Values estimated by a neural network for possibly hypothetical materials.

ML-r²SCAN+rVV10 predicts that rhombohedral PdPb2Se (R-3m, rhombohedral) has a bulk modulus B of 69 GPa.